Approximate values: calculated results with some random noise added.

At the approximate r2SCAN level, the shift of the VBO and CBO (In0.25Ga0.75As − GaAs) for Sc substituting for Ga or In at the In0.25Ga0.75As/GaAs(001) interface (1.56×10¹⁴ per cm²) is about 0.01 eV.
Entry for N incorporated on the As sublattice at the AlAs-on-GaAs(001) interface (1.56×10¹⁴ per cm²): approximate r2SCAN shift of the VBO and CBO (AlAs − GaAs) = about 0.02 eV.
Within the approximate r2SCAN approximation, the shift of the VBO and CBO (AlAs − GaAs) for B substituting for Al or Ga at the AlAs/GaAs(001) interface (1.56×10¹⁴ per cm²) takes the value about 0.01 eV.
If approximate HSE06 is used for Sb substituting for As or P at the In0.5Al0.5As/InP(001) interface (1.43×10¹⁴ per cm²), the resulting shift of the VBO and CBO (In0.5Al0.5As − InP) is about -0.01 eV.
The approximate r2SCAN value of the shift of the VBO and CBO (AlN − GaN) for As incorporated on the N sublattice at the AlN-on-GaN(0001) interface (0.71×10¹⁴ per cm²) is -0.1 eV.
The value we adopt for the approximate r2SCAN change in the band-edge discontinuities (germanium minus Si0.25Ge0.75) of the Ge/Si0.25Ge0.75(001) heterojunction with O incorporated interstitially at the interface (1.59×10¹⁴ per cm²) (remark: the alloy is an ordered stand-in) is about -0.1 eV.
Property: change in band offsets (germanium relative to silicon); system: Sn in place of Ge or Si at the interface of Ge on Si(111) (1.95×10¹⁴ per cm²); approximate HSE06 value: 0.0 eV.
As for B substituting for Al or Ga at the Al0.25Ga0.75As/GaAs(001) interface (0.78×10¹⁴ per cm²), the shift of the VBO and CBO (Al0.25Ga0.75As − GaAs) with approximate r2SCAN comes out at about 0.00 eV.
Within the approximate r2SCAN approximation, the shift of the VBO and CBO (In0.5Ga0.5P − GaAs) for N substituting for As or P at the In0.5Ga0.5P/GaAs(001) interface (0.78×10¹⁴ per cm²) takes the value 0.00 eV.
Modelling Al substituting for Ga or In at the In0.5Ga0.5P/GaAs(001) interface (1.56×10¹⁴ per cm²) with approximate HSE06, one finds that the shift of the VBO and CBO (In0.5Ga0.5P − GaAs) is 0.00 eV.
For a system consisting of nitrogen substituted for germanium or silicon at the interface of Si0.5Ge0.5 grown on Si(001) (1.69×10¹⁴ per cm²) (remark: another sort of site lies lower; the alloy is an ordered stand-in), the approximate HSE06 change in ΔEv and ΔEc (Si0.5Ge0.5 − Si) is about 0.03 eV.
For O in an interfacial interstitial site of the Si0.5Ge0.5/Si(001) heterostructure (1.69×10¹⁴ per cm²) (remark: the alloy is an ordered stand-in), the change in ΔEv and ΔEc (Si0.5Ge0.5 − Si) at the approximate r2SCAN level of theory is 0.07 eV.
